## Ni3Cu2Ge (Cmmm)
ML-r2SCAN results
log-log slope of magnetic moment versus volume: 4.2

## Se6Br10EuN3O11P2 (C2/c)
ML-r2SCAN+rVV10 results
log-log slope of magnetic moment versus volume: 0.0

## VNiN (Pnma)
ML-r2SCAN results
log-log slope of magnetic moment versus volume: 6.5

## CaMnF₆ (#225)
ML-r2SCAN+U results
log-log slope of magnetic moment versus volume: 0.1